amorphous Al52Si31Y17 oxide / ML-DFT (r2SCAN) (remark: a learned potential made the glass) / formation energy -3.18 eV atom⁻¹
amorphous Si92Sc8 oxynitride with 18% N / ML-DFT (r2SCAN) (remark: a learned potential made the glass) / formation energy -2.56 eV atom⁻¹
a-Si0.1Sb0.19Te0.13S0.58 / ML-r2SCAN+D3 (remark: a learned potential made the glass) / formation energy -0.30 eV atom⁻¹
a-Ge0.34Te0.41Se0.25 / ML-r2SCAN+D3 (remark: a learned potential made the glass) / formation energy -0.03 eV atom⁻¹
a-Sn0.18Ge0.23As0.32Se0.27 / ML-r2SCAN+D3 (remark: a learned potential made the glass) / formation energy -0.09 eV atom⁻¹
glassy 96.4SiO2–3.6La2O3 (mol%) / ML-DFT (r2SCAN) (remark: a learned potential made the glass) / formation energy -2.98 eV atom⁻¹
a-Ge0.24Sb0.11Te0.42S0.23 / ML-r2SCAN+D3 (remark: a learned potential made the glass) / formation energy -0.07 eV atom⁻¹
amorphous silicon aluminum oxynitride (Al/(Si+Al) = 0.18, N/(N+O) = 0.07) / ML-DFT (r2SCAN) (remark: a learned potential made the glass) / formation energy -2.77 eV atom⁻¹
a-Ge0.12As0.08Te0.8 / ML-r2SCAN+D3 (remark: a learned potential made the glass) / formation energy 0.10 eV atom⁻¹
amorphous tantalum silicon oxynitride (Si/(Ta+Si) = 0.22, N/(N+O) = 0.12) / ML-DFT (r2SCAN) (remark: a learned potential made the glass) / formation energy -2.65 eV atom⁻¹
amorphous Sb7Si14S49Te30 / ML-r2SCAN+D3 (remark: a learned potential made the glass) / formation energy -0.26 eV atom⁻¹
a-Al0.48Y0.35La0.13Si0.04O1.52 / ML-DFT (r2SCAN) (remark: a learned potential made the glass) / formation energy -3.43 eV atom⁻¹
a-Si0.46Te0.09Se0.45 / ML-r2SCAN+D3 (remark: a learned potential made the glass) / formation energy -0.24 eV atom⁻¹
amorphous silicon tantalum oxynitride (Ta/(Si+Ta) = 0.3, N/(N+O) = 0.22) / ML-DFT (r2SCAN) (remark: a learned potential made the glass) / formation energy -2.42 eV atom⁻¹
a-Ge0.4Sb0.06Te0.1S0.44 / ML-r2SCAN+D3 (remark: a learned potential made the glass) / formation energy -0.14 eV atom⁻¹
a-Si0.85La0.15O1.93 / ML-DFT (r2SCAN) (remark: a learned potential made the glass) / formation energy -3.03 eV atom⁻¹